Estimates, from a fitted model

# ML-estimated Debye temperature [kelvin]; ML-estimated temperature of fusion [kelvins]
Mo5P0.51B2.49 | 515 2442
C6H8FAs3 | 208 392
Ba0.85Ir4P2.4As9.6 | 318 1612
V0.6Ta0.4 | 283 2265
CuOS2 | 273 625
O8Te2Ti | 493 1289
Zn3.6Ce0.4Bi3 | 168 816
YAlRu [Pnma] | 296 1588
Sr0.7Ca0.3PPd3 | 232 1462
BaP3 [I4/mmm, no. 139] | 269 1389
K2AgFe0.99Cr0.01F6 | 287 981
Co0.8Fe1.2CrGa | 417 1393
IrMgNi2Sn2 [F-43m, no. 216] | 302 1339
Fe2GdPb | 241 1456
Pd2Te2Ti | 185 1255
Br6SeTl2 | 124 677
BaPd2Sb2 | 221 1497
CoCuY | 273 1124
Ni2Sb2SrZn | 262 1230
Co2HgTe2 | 171 975
Ti5In | 362 1643
EuPdSi3 | 341 1398
AsGdNb | 276 2081
AuCoSi [F-43m, no. 216] | 309 1226
C2MoNd2 | 332 1993
La0.75Y0.25MnO3.15 | 466 1952
Si3Zn | 474 1000
PSe2 | 157 663
Mo4Ga20.48S0.52 | 266 951
Li3.8Na0.2Ba3Bi4 | 177 1208
IrSi3Sm | 380 1867
TiGe3 | 421 1213